Estimates, from a fitted model

# ML-estimated enthalpy of formation ΔH_f [eV/atom]; ML-estimated thermal conductivity κ [W/mK]; ML-estimated mean atomic volume [Å³ per atom]; ML-estimated incompressibility [GPa]
TiAlCaO$_{4}$F -3.49 3.68 11.53 120
Mn3O16 -0.67 2.89 14.45 14
TmOF -4.23 5.4 12.67 140
Gd$_{3}$S$_{4}$ -2.35 1.57 21.7 90
HoO$_{2}$ -3.39 5.2 12.44 180
NiGa$_{2}$ -0.34 73 14.82 120
hexagonal Li$_{5}$Y (P6/mmm) 0.01 31.0 24.2 17
Tl(AgTe)2 -0.16 4.89 27.3 33
GdSeCl$_{7}$ -1.35 0.88 28.8 14
cubic Eu$_{0.75}$In$_{0.25}$O$_{0.96}$ (Fm-3m) -2.84 2.11 16.51 100
FeLu -0.11 15.2 18.72 90
P42/ncm AuF -0.56 2.03 17.58 27
GaRbBr$_{4}$ -1.45 0.54 35.6 11
LiAg$_{3}$S$_{2}$ -0.46 0.51 18.64 54
Mg$_{3}$O -1.26 36.5 15.72 64
NiYb2 -0.24 4.00 25.4 42